Surrogate-model predictions for real and hypothetical materials (not calculations)

## gallium nitride/a-Ba$_{0.7}$Al$_{0.3}$O$_{0.84}$N$_{0.21}$ interface
ML-r²SCAN with hybrid band edges results
remark: a learned potential made the glass; this method failed a lab check
conduction band lineup (Ba$_{0.7}$Al$_{0.3}$O$_{0.84}$N$_{0.21}$ measured from GaN): 0.6 eV

## gallium antimonide/a-Al$_{0.8}$Ca$_{0.2}$O$_{1.4}$ interface
ML-r²SCAN with hybrid band edges results
remark: a learned potential made the glass; this method failed a lab check
conduction band lineup (Al$_{0.8}$Ca$_{0.2}$O$_{1.4}$ measured from GaSb): 2.4 eV